Estimated by a model fitted to DFT

estimated r2SCAN+rVV10 predicts that orthorhombic Zr2Se(010) grown on rhombohedral BiI3(0001) (remark: this method failed a lab check: work of separation) has a W_sep of 1.33 J m⁻².
estimated r2SCAN+rVV10 gives TiSi2(010) (Fddd) grown on trigonal La2O2Se(0001) (remark: this method failed a lab check: work of separation) a W_sep of 1.15 J m⁻².
estimated r2SCAN+rVV10 predicts that I41md NbP(101) on Fm-3m CdF2(111) (remark: this method failed a lab check: work of separation) has a W_sep of 1.23 J m⁻².
estimated r2SCAN+rVV10 predicts that P63/mmc Ti3AlC2(0001) on Fm-3m PtIn2(111) has a W_sep of 2.87 J m⁻².